Surrogate-model predictions

{"compound": "monoclinic TaAs2(10-1)/cubic InSb(110)", "method": "ML-r²SCAN+rVV10", "remark": "this method failed a lab check: work of separation", "ideal work of separation (W_sep) [J/m²]": 0.64}
{"compound": "Pca21 ZrO2(100) on R-3m Sb2Te2Se(0001)", "method": "ML-r²SCAN+rVV10", "ideal work of separation (W_sep) [J/m²]": 0.32}
{"compound": "Pm-3m RuAl(100) on P63/mmc V2AlC(0001)", "method": "ML-r²SCAN+rVV10", "ideal work of separation (W_sep) [J/m²]": 6.15}
{"compound": "tetragonal MoO2(101)/rhombohedral ScCl3(0001)", "method": "ML-r²SCAN+rVV10", "remark": "this method failed a lab check: work of separation", "ideal work of separation (W_sep) [J/m²]": 0.36}
{"compound": "cubic Nb3Sn(110)/β-Ta2N(10-10)", "method": "ML-r²SCAN+rVV10", "ideal work of separation (W_sep) [J/m²]": 4.97}
{"compound": "I4/mmm TiGa3(101) on Fm-3m Rb2TeCl6(111)", "method": "ML-r²SCAN+rVV10", "remark": "this method failed a lab check: work of separation", "ideal work of separation (W_sep) [J/m²]": 1.08}
{"compound": "hexagonal NbSe2(0001)/tetragonal CdZnTe2(112) [zincblende (110)]", "method": "ML-r²SCAN+rVV10", "remark": "this method failed a lab check: work of separation", "ideal work of separation (W_sep) [J/m²]": 0.26}
{"compound": "Cd(0001) on AlF3(11−20) (rhombohedral trifluoride structure)", "method": "ML-r²SCAN+rVV10", "remark": "this method failed a lab check: a work of adhesion's change between two substrates", "separation work [J/m²]": 0.25}
{"compound": "Fm-3m DyH2(111) on Fd-3m ScNi2(111)", "method": "ML-r²SCAN+rVV10", "ideal work of separation (W_sep) [J/m²]": 2.43}
{"compound": "tetragonal Y2BiO2(101)/rhombohedral NaYS2(0001)", "method": "ML-r²SCAN+rVV10", "remark": "this method failed a lab check: work of separation", "ideal work of separation (W_sep) [J/m²]": 1.26}
{"compound": "Pnma Ni2Si(100) on Pnnm NiSb2(010)", "method": "ML-r²SCAN+rVV10", "ideal work of separation (W_sep) [J/m²]": 2.05}
{"compound": "fcc Co(100)/tetragonal Mo3B2(100)", "method": "ML-r²SCAN+rVV10", "ideal work of separation (W_sep) [J/m²]": 4.71}
{"compound": "tetragonal Pb2ZrTiO6(100) [perovskite (110)]/perovskite CaSnO3(001)", "method": "ML-r²SCAN+rVV10", "ideal work of separation (W_sep) [J/m²]": 3.05}
{"compound": "orthorhombic IrGe(001)/fcc Pd(100)", "method": "ML-r²SCAN+rVV10", "ideal work of separation (W_sep) [J/m²]": 3.56}
{"compound": "Cmcm Sr2Ta2O7(010) on Pnma Ca3SiO(100)", "method": "ML-r²SCAN+rVV10", "ideal work of separation (W_sep) [J/m²]": 1.25}
{"compound": "cubic InP(110)/tetragonal CuGaSe2(101)", "method": "ML-r²SCAN+rVV10", "ideal work of separation (W_sep) [J/m²]": 0.65}
{"compound": "orthorhombic SrRuO3(010)/β-Mo2N(001)", "method": "ML-r²SCAN+rVV10", "ideal work of separation (W_sep) [J/m²]": 3.22}
{"compound": "cubic Fe(110)/hexagonal MoTe2(0001)", "method": "ML-r²SCAN+rVV10", "remark": "this method failed a lab check: work of separation", "ideal work of separation (W_sep) [J/m²]": 1.49}
{"compound": "wurtzite-type BeO(10−10) with a Ca(001) overlayer", "method": "ML-r²SCAN+rVV10", "remark": "this method failed a lab check: a work of adhesion's change between two substrates", "separation work [J/m²]": 0.53}
{"compound": "Pm-3m Ni3Si(100) on Pm-3m FeNi3(110)", "method": "ML-r²SCAN+rVV10", "ideal work of separation (W_sep) [J/m²]": 4.58}
{"compound": "bcc W(111)/orthorhombic NiGe(101)", "method": "ML-r²SCAN+rVV10", "ideal work of separation (W_sep) [J/m²]": 3.98}
{"compound": "cubic HfB12(111)/D03 LaMg3(111)", "method": "ML-r²SCAN+rVV10", "ideal work of separation (W_sep) [J/m²]": 4.25}
{"compound": "tetragonal LaCuOSe(100)/cubic NaBr(110)", "method": "ML-r²SCAN+rVV10", "ideal work of separation (W_sep) [J/m²]": 0.5}
{"compound": "hexagonal Ta5N6(0001)/rhombohedral SnSb2Te4(0001)", "method": "ML-r²SCAN+rVV10", "remark": "this method failed a lab check: work of separation", "ideal work of separation (W_sep) [J/m²]": 1.87}